- orthorhombic YPd₇Mg₅ in Imm2: ML-r²SCAN absorption cross section per unit volume of a small sphere in water from 700 to 1350 nm 4.65 μm²/μm³